Machine-learning estimates, not calculations

formula, symmetry, system, functional, remark, result
monoclinic HfO2, P21/c, In occupying one Hf site with an extra O atom between lattice sites as its nearest neighbour, ML-HSE06, shallow levels aren't counted, (+1/0) level measured from the valence band maximum 1.25 eV
zinc-blende GaAs, F-43m, Ca on Ga's site next to Ca on Ga's site, estimated HSE06, -, pair binding energy for a Fermi level at the valence band's top -0.01 eV
4H-SiC, -, "chromium in place of one carbon atom next to an extra, interstitial oxygen atom", ML-estimated HSE06, shallow levels aren't counted, 0/-1 transition level relative to the CBM (downward) 0.62 eV
rhombohedral LaAlO3, -, 1NN complex of one Ti atom in place of a host Al atom with Sb substituting for Al, ML-estimated HSE06, -, binding energy (attraction positive) for Sb_Al(0) + Ti_Al(+1) → Sb_Al–Ti_Al(+1) 0.18 eV
diamond, -, first-neighbour pair formed by S on the C sublattice and an extra Cl atom between lattice sites, surrogate HSE06, -, binding energy (positive if they attract) (S_C(0) + Cl_i(-1) → S_C–Cl_i(-1)) 2.56 eV
α-quartz SiO2, P3221, one B atom in place of a host Si atom in the first coordination shell of As on the Si sublattice, ML-HSE06, shallow levels aren't counted, +1/0 charge-state transition energy above the VBM 0.73 eV
β-Ga2O3, -, C substituting for O with Cr at an interstitial site as its nearest neighbour, estimated HSE06, -, "energy lowering upon pairing, C_O(0) + Cr_i(+2) → C_O–Cr_i(+2) 0.9 eV"
hexagonal GaN, -, 1NN complex of one F atom in an interstitial position with substitutional Ti on the Ga site, ML-predicted HSE06, shallow levels aren't counted, (+2/+1) level measured from the valence band maximum 0.23 eV
alpha-Al2O3, R-3c, "Ta on Al's site next to interstitial vanadium (V, which isn't a vacancy)", ML-HSE06, -, pair binding energy (energy released on pairing) for (Ta_Al–vanadium_i)³⁻ formed from Ta_Al²⁻ + vanadium_i⁻ 2.16 eV
cubic Sc2O3, Ia-3, 1NN complex of C substituting for O with the Cl_i defect, ML-predicted HSE06, -, binding energy (positive if they attract) (C_O(+2) + Cl_i(+1) → C_O–Cl_i(+3)) 2.03 eV
wurtzite AlN, P63mc, nearest-neighbour configuration of one Sn atom in place of a host Al atom and Mn occupying one Al site, surrogate HSE06, -, binding energy for all-neutral constituents 3.01 eV
zinc-blende SiGe, F-43m, "Sb_Si-Na_i pair, an ordered alloy", ML-HSE06, -, binding energy (attraction positive) for Sb_Si(+1) + Na_i(+1) → Sb_Si–Na_i(+2) -0.28 eV
silicon, -, W on the Si site paired with a Cl atom at an interstitial site, ML-HSE06, shallow levels aren't counted, ε(+1/0) above the valence band maximum 0.94 eV
"hafnon, HfSiO4", -, Se_O–V_O complex in charge state +2, surrogate r2SCAN, -, migration barrier 3.03 eV
monoclinic ZrO2, -, substitutional barium on the zirconium sublattice paired with lanthanum replacing a zirconium atom, estimated HSE06, -, binding energy (positive if they attract) (Ba_Zr(-2) + La_Zr(-1) → Ba_Zr–La_Zr(-3)) -0.09 eV
tungstenite (WS2), P63/mmc, one O atom in place of a host S atom directly beside one Zn atom in place of a host W atom, surrogate HSE06, -, "energy lowering upon pairing, O_S(0) + Zn_W(-3) → O_S–Zn_W(-3) 0.24 eV"
BN, F-43m, complex of the Be_B substitutional defect and substitutional Na on the B site at nearest-neighbour separation, ML-estimated HSE06, -, binding energy (positive if they attract) (Be_B(-1) + Na_B(+1) + h⁺ → Be_B–Na_B(+1)) 1.36 eV
CaF2, -, "As on interstitial sites carrying total charge +3, fluorite-type", estimated r2SCAN, -, migration barrier 2.05 eV
ZnO, P63mc, "interstitial Ag atom with charge +2, wurtzite", surrogate r2SCAN, -, migration barrier 0.55 eV
germanium, -, interstitial C next to interstitial Li, surrogate HSE06, -, binding energy (positive if they attract) (Fermi level at the valence band's top) 0.48 eV
MgO, -, "+1 state of Cl(O) diffusing via V(O), rock-salt", surrogate r2SCAN, -, energy barrier for diffusion (excluding formation) 4.73 eV